Estimates, from a fitted model

For each compound: ML-estimated bandgap [eV]; ML-estimated melting point [K]; ML-estimated volume per atom [Å³]
Pb2Ag3Br2F5 | 3.3 700 19.22
Ca5Sb4 | 0.77 1700 30.1
NdHo3S6 | 2.3 1900 22.8
RbNa0.1Ag0.9O | 2.3 900 23.8
tetragonal Mg0.94Cu0.06F2 (No. 136) | 6.6 1400 10.85
La0.25Ce0.75Br3 | 3.8 1000 31.3
CaS0.9Se0.1 (Fm-3m) | 4.3 2500 23.4
hexagonal Mo0.9Ta0.1O3 (No. 191) | 2.3 1200 15.28
Sr3AsN | 1.2 1700 26.0
VRb2KCl6 | 2.5 880 28.7
AgZrCsSe3 | 1.1 1300 27.9
Ag2.94Cu0.06In2Se2 | 0.9 880 22.2
Nb2Gd3Cl6Br9O29 | 3.0 580 18.24
Cd6Sn6Te3As6P4 | 0.64 930 27.5
La2Mn0.2Co0.8AlO6 | 2.0 2100 11.19
Ge3Bi3S3.15O7.35 | 2.4 1100 17.21
CsO12STa3Te | 3.8 1400 15.25
La0.96Nd0.04HO | 3.4 1800 15.51
Ag0.98Na0.02NbF6 | 4.4 590 14.93
YMgO3 | 5.4 2100 11.53
RbNb3(SO6)2 | 3.4 1100 14.79
CuIn0.96Al0.04Se2 | 1.0 1200 24.2
MgEr2Te4 | 1.6 1600 33.1
S3N1.85Br0.15O2 | 2.2 390 17.87